## Rb1 Sm1 Te2 (R-3m)
ML-r2SCAN+rVV10 and r2SCAN results
mean energy of the longitudinal polar phonons: 18.5 meV

## Li6 O7 Tl2 (R3m)
ML-DFT (r2SCAN) results
mean energy of the longitudinal polar phonons: 56.9 meV

## Ba7Zr(BO3)6 (R-3)
ML-DFT (r2SCAN) results
mean energy of the longitudinal polar phonons: 47.2 meV

## As1 Ba1 Mg1 Sb1 Sr1 (Cmc21)
ML-r2SCAN+rVV10 and r2SCAN results
mean energy of the longitudinal polar phonons: 21.1 meV

## F1 La3 O16 Te4 (P-1)
ML-DFT (r2SCAN) results
mean energy of the longitudinal polar phonons: 49.0 meV

## Ni1 O6 Sb2 (P42/mnm)
ML-DFT (r2SCAN) results
mean energy of the longitudinal polar phonons: 72.8 meV

## Ba3HfO5 (I4/mcm)
ML-r2SCAN+rVV10 and r2SCAN results
mean energy of the longitudinal polar phonons: 45.9 meV

## Ca2 Fe1 O6 Ta1 (P21/c)
ML-DFT (r2SCAN) results
mean energy of the longitudinal polar phonons: 76.6 meV